Properties predicted by machine learning for real and hypothetical materials:

When glassy Ta22.9Al6.4Zr1.2O69.4 is calculated with ML-r2SCAN with HSE06's shift (remark: a learned potential made the glass; this method failed a lab check), the estimated optical band gap (Tauc) is 4.76 eV.
We ran ML-r2SCAN+rVV10 with HSE06 band edges on Ca3Ti2O7 (110)/MoO3 (100) and found that its valence band offset of Ca3Ti2O7 with respect to MoO3 is 2.21 eV.
We ran ML-r²SCAN on tantalum rhenium boride (TaReB) (space group Pmma) and found that its ΔEf is -0.63 eV per atom.
We ran ML-r2SCAN+rVV10 on Fm-3m Co2FeAl(110) on Fm-3m CaO(100) (remark: this method failed a lab check) and found that its work of separation per unit area is 0.93 J/m2.
When the ZrSiTe/1L-Sb2Te3 contact is calculated with ML-r2SCAN+rVV10, the unrelaxed work of separation W_sep is 0.28 J/m2.
When the interface of NaNbO3 with Ba0.5Pb0.5Hf0.5Ti0.5O3, coherently strained to (001)-oriented PbSnO3 is calculated with an ML model of a dielectric-dependent hybrid with spin–orbit coupling (remark: this method failed a lab check), the conduction band offset of Ba0.5Pb0.5Hf0.5Ti0.5O3 with respect to NaNbO3 is 0.90 eV.
When Mg2Sn (111)/cubic CdS (100) is calculated with ML-r2SCAN+rVV10 with HSE06 band edges, the valence band offset of Mg2Sn with respect to CdS is 2.13 eV.
We ran ML-r2SCAN+rVV10 with HSE06 band edges on the Li(i) defect in strontium zirconium selenide (Sr3ZrSe5) (space group Pnma) (growth conditions most conducive to defect formation) (remark: further charges may be stable) and found that its defect formation energy at mid-gap is -0.02 eV.